Estimates from a network trained on simulations for known or invented materials.

ML-r²SCAN+rVV10 with HSE06 band edges run on GdTaO4(11-1)/ZnO(10-10) interface (remark: 4f levels left out) finished: valence band step from ZnO to GdTaO4 = -0.88 eV
ML-r2SCAN run on ErH2 on InP(001) finished: interfacial energy = -0.38 J/m2
ML-r²SCAN+rVV10 run on Fr2Na10HgGeBr14 [Pm] finished: estimated energy band gap = 2.37 eV
ML-r²SCAN, quasi-harmonic to first order run on CuInSnTe4 [I-4] finished: mean linear thermal expansion coefficient at 300 K from r2SCAN = 10.8 ppm/°C
ML-PBE0 run on Mg8In15AlO32 [R-3m] (remark: without LO-TO splitting) finished: highest-frequency Γ mode without LO–TO splitting = 666 1/cm
ML-r²SCAN+D3 run on amorphous Ge25Si17Te49Se9 (remark: a learned potential made the glass) finished: estimated Eg excluding tail states = 1.18 eV
ML-r2SCAN run on Sr8RuPt3O16 [Cmce] finished: ΔEf = -2.23 eV/atom
ML-r²SCAN+rVV10 with HSE06 band edges run on KPrTe2(10-14)/ZnSnP2(110) interface (remark: 4f levels left out) finished: valence band step from ZnSnP2 to KPrTe2 = 0.00 eV
ML-r2SCAN run on Zn3Be2O5 [P2_1] finished: compression modulus = 174 GPa
ML-r²SCAN+rVV10 run on amorphous 30.9In2O3-25.5La2O3-25.5Ga2O3-18.2HfO2 (mol%) (remark: a learned potential made the glass) finished: energy of formation = -2.63 eV/atom
ML-r2SCAN run on amorphous Co47Sc26B22Si5 (remark: a learned potential made the glass) finished: ρ = 5.84 g cm⁻³
ML-r²SCAN, from the Fermi surface run on FeZn [Pm-3m] finished: mean free-carrier plasma frequency ωpl = 6.54 eV
ML-r2SCAN run on Ti4Ru5Si [P4/mmm] finished: compression modulus = 241 GPa
ML-HSE06 run on Al4C3 [R-3m], substitutional Cu on the Al site (CuAl) (remark: further charges may be stable) finished: (0/-) CTL above the VBM = 0.24 eV
ML-r2SCAN run on SrReF6 [R-3] finished: estimated energy band gap = 2.79 eV
ML-r2SCAN run on TlY2In3S9 [P2_1/m] finished: shear elastic modulus = 22.1 GPa
an ML model of a learned potential run on amorphous Si86Mg14 oxynitride with 26% N finished: ρ = 2.55 g cm⁻³
ML-r2SCAN run on Ca2Pd2In [C2/c] finished: bulk resistivity at room temperature = 20.1 μΩ·cm
ML-r²SCAN+rVV10 run on Sr(111)/Ti-terminated Ti2SC(0001) (remark: this method failed a lab check) finished: interfacial cleavage energy = 2.00 J/m2
ML-r²SCAN+rVV10 run on BeZn15 [P-6m2], (10-11) surface finished: γ_surf = 1.02 J/m2
ML-r²SCAN+rVV10 run on Y(0001) on YVO4(110) (zircon structure) (remark: this method failed a lab check) finished: interfacial cleavage energy = 2.41 J/m2
ML-r2SCAN run on Ti6Ni7Ga16 [Fm-3m] finished: bulk resistivity at room temperature = 84 μΩ·cm
ML-r²SCAN+rVV10 run on K2HfTe3 [P2_1/m] finished: valence-band hole effective mass = 0.56 m0
ML-r²SCAN+U run on AgNiFeHfO5 [Pmn2_1] finished: ΔEf = -2.01 eV/atom
ML-r²SCAN+rVV10 with HSE06 band edges run on trigonal SiO2(10-10)/CaHBr(001) interface finished: valence band step from CaHBr to SiO2 = -2.29 eV
ML-r²SCAN+rVV10 with HSE06 band edges run on Sr3As4(010)/InSe(0001) (P6_3/mmc) interface finished: valence band step from InSe to Sr3As4 = 1.03 eV
ML-r2SCAN run on Al3Li2Zn [P-3m1], (0001) surface finished: γ_surf = 0.71 J/m2
ML-HSE06 with spin-orbit coupling where it matters, over all directions run on Li2ThP2 [P-3m1], carriers: electrons finished: conduction-band effective mass = 0.59 m0
ML-r2SCAN run on PtAg6Zn5 [Immm] finished: estimated energy band gap = 0.00 eV
ML-GW (G₀W₀@r²SCAN) run on Ca2AsO3N [Pnma] finished: estimated energy band gap = 5.57 eV
ML-r²SCAN+D4 run on GaSiS [R-3m] finished: direction-averaged phonon thermal conductivity of the isotopically pure crystal at 300 K from the Boltzmann transport equation with r2SCAN = 27.9 W m-1 K-1
ML-r²SCAN+rVV10 run on HfTeSe [P3m1], neutral Se vacancy (VSe), Se-rich chemical potentials finished: formation energy E_f = 4.05 eV